Please note that all values here are machine-learned estimates of the indicated method's results, not actual calculations or measurements. Some random noise has been added.

The surrogate r2SCAN+rVV10 relaxed work of adhesion for GaN(10-10) (wurtzite structure) covered first with an amount of O equivalent to 0.83 ML and then with Nb(110) (remark: this method failed its lab check) is 1.3 J/m².
Estimated relaxed film-substrate work of separation for a film of Ag(001) on rutile-type SnO2(110) with F impurities at 9.3e14 cm⁻² at the interface (remark: not checked against measurements) (surrogate r2SCAN): 1.51 J/m².
Method: surrogate r2SCAN; property: relaxed work of adhesion; structure: an interface holding Zr at 1.9 atoms per nm² between Ni(001) and N-ended ε-TaN-type TaN(11-21) (remark: not checked against measurements); value: about 3.5 J/m².
For Pt(111) bonded to TiSi-ended Ti5Si3(0001) (Mn5Si3 structure) with a sheet density of 4.2e14 B atoms per cm² in between (remark: not checked against measurements), the separation energy per unit area (after relaxation, impurity kept on the side that minimizes the energy) expected from surrogate r2SCAN is 3.7 J/m².
With surrogate r2SCAN, the relaxed separation work (lower of the values for leaving the impurity on the film or on the substrate) for Ag(111) deposited over 7.2e14 atoms/cm² of O on B-ended TiB2(0001) (aluminium diboride structure) (remark: not checked against measurements) is 0.8 J/m2.
For Zn(0001) deposited over 10.4 atoms/nm² of O on rhombohedral trifluoride-type AlF3(01-12) (remark: this method failed a lab check: a work of adhesion's change between two substrates), surrogate r2SCAN+rVV10 gives the relaxed film-substrate work of separation as about 0.4 J/m².
For reference, the surrogate r2SCAN+rVV10 relaxed separation energy per unit area for Au(111) deposited over S at an areal density of 6.4 nm^-2 on OsO2(110) (rutile structure) (remark: this method has passed no lab check, and failed one on pairs that react) is 0.8 J/m².
Surrogate r2SCAN relaxed separation energy per unit area for a layer of Sn(100) on a substrate of ZrN(110) (rock salt structure) with 2/3 ML of B sandwiched between them (remark: not checked against measurements): 1.30 J/m².
For a system consisting of Au(111) on NbN(001) (rock salt structure) with 13.1 S atoms per square nanometre between them (remark: this method has passed no lab check, and failed one on pairs that react), the surrogate r2SCAN+rVV10 interfacial work of separation (both surfaces relaxed, impurity retained by the one that binds it more strongly) is 0.5 J/m2.
Modelling Ni(001)/SrO(001) (rock salt structure) with Mn at a coverage of 0.56 ML between film and substrate (remark: not checked against measurements) with surrogate r2SCAN, one finds that the work of separation is 1.77 J/m².
As for Sn(100) bonded to β-gallia-type Ga2O3(100) with 1.25 ML of S in between (remark: not checked against measurements), the relaxed work of separation (cost per unit area of detaching the film, with the impurity on the more favourable face) with surrogate r2SCAN comes out at 0.1 J/m2.
For reference, the surrogate r2SCAN film-substrate work of separation (including relaxation, with the impurity remaining on the surface where it is more stable) for the Tl(0001)/LiTaO3(10-10) (lithium niobate structure) boundary decorated with 9.9e14 atoms/cm² of F (remark: not checked against measurements) is 0.6 J/m².
The entry for FeB-type TiSi(001) coated with Sn(100), with S at 1.12 monolayer coverage at the boundary (remark: not checked against measurements) records the surrogate r2SCAN relaxed adhesion energy (work per area to split the interface, minimized over which surface keeps the impurity) as 0.25 J/m².
